Task: estimate the ML-r2SCAN result for Ti₅Al₂Sn in P-3m1.
Answer: plasma frequency 2.16 eV

Q: What does ML-r2SCAN give for La₃Sm₂Co₄Sn₁₈Pt₃ in Cmcm?
A: The plasma frequency is 2.51 eV.

Q: What does ML-r2SCAN give for SrCu3Ge3 in Pmmn?
A: The plasma frequency is 4.34 eV.

Task: estimate the ML-r2SCAN result for Sc₃GaO in P6₄22.
Answer: plasma frequency 2.12 eV

Task: estimate the ML-r2SCAN result for HfFCu₄ in Cmmm.
Answer: plasma frequency 4.64 eV

Q: What does ML-r2SCAN give for La₂Lu₃Fe₈Si₈ in I4/mmm?
A: The plasma energy in r2SCAN is 2.02 eV.

Task: estimate the ML-r2SCAN result for Mg2AlB5 in R-3m.
Answer: plasma frequency 5.84 eV

Task: estimate the ML-r2SCAN result for CaInAsN in R3m.
Answer: plasma frequency 3.09 eV

Q: What does ML-r²SCAN+rVV10 give for MoS₃ in P-3m1?
A: The plasma frequency is 1.53 eV.

Task: estimate the ML-r2SCAN result for Sr₈Rh₂Ru in Cm.
Answer: plasma frequency 1.80 eV

Q: What does ML-r2SCAN give for Sc₄In₃Cu in P4/mmm?
A: The plasma frequency is 3.50 eV.

Task: estimate the ML-r2SCAN result for Sr4Zr4Al2Sn in Pmm2.
Answer: plasma frequency 1.94 eV

Q: What does ML-r²SCAN+rVV10 give for LaPt₃Y₃ in P6₃/m?
A: The plasma frequency is 2.28 eV.

Task: estimate the ML-r2SCAN result for Mn₃Ga₉Fe₄Ir₂ in P4mm.
Answer: plasma frequency 2.92 eV

Task: estimate the ML-r2SCAN result for Ba2Zn4Sb3Tc in P-4m2.
Answer: plasma frequency 2.90 eV

Task: estimate the ML-r2SCAN result for Hf₃Co₃As in Cmcm.
Answer: plasma frequency 2.45 eV

Task: estimate the ML-r2SCAN result for Hf4SnPN2 in P-6m2.
Answer: plasma frequency 4.45 eV

Q: What does ML-r2SCAN give for Co₆SbTe₂ in I4/mmm?
A: The plasma frequency is 3.16 eV.

Q: What does ML-r2SCAN give for V₆W₅Pd in Immm?
A: The plasma frequency is 4.41 eV.

Task: estimate the ML-r2SCAN result for SrIr₂Al₃ in Cmcm.
Answer: plasma frequency 3.46 eV

Task: estimate the ML-r²SCAN, from the Fermi surface result for SrNiY in Pnma.
Answer: mean plasma frequency 2.35 eV

Q: What does ML-r2SCAN give for Mn₄CoGe in P4/mcc?
A: The plasma frequency is 2.45 eV.

Q: What does ML-r2SCAN give for Sr₃AgGa₃ in C2/m?
A: The plasma frequency is 2.60 eV.

Task: estimate the ML-r²SCAN+rVV10 result for CaGa in P6₃/mmc.
Answer: plasma frequency 2.80 eV